Estimates for ideal, clean interfaces

| Crystal | Functional | Remark | Work of separation [J/m²] |
|---|---|---|---|
| Ccce AuSn4(010) on Pa-3 RuTe2(100) | surrogate r2SCAN+rVV10 | this method failed a lab check: work of separation | 0.94 |
| P41212 SiO2(001) on Pm-3m RbCaF3(100) | surrogate r2SCAN+rVV10 | - | 1.39 |
| Sc(0001)/Ti-terminated Ti2AlN(0001) (211 MAX structure) | surrogate r2SCAN+rVV10 | this method has passed no lab check, and failed one on pairs that react | 3.6 |
| Pm-3n Nb3Te(100) on P63mc GaN(10-10) | surrogate r2SCAN+rVV10 | this method failed a lab check: work of separation | 2.77 |
| NdHg(110) (Pm-3m)/ZrRh3(100) (Pm-3m) stack | surrogate r2SCAN+rVV10 | - | 3.45 |
| HoS(100) (Fm-3m)/Hf5Ge3(10-10) (P63/mcm) stack | surrogate r2SCAN+rVV10 | - | 2.21 |
| ZrSi2(010) (Cmcm)/HfB2(11-20) (P6/mmm) stack | surrogate r2SCAN+rVV10 | - | 4.28 |
| Zn(0001)/Al2SiO5(101) (andalusite structure) | surrogate r2SCAN+rVV10 | this method failed a lab check: a work of adhesion's change between two substrates | 0.34 |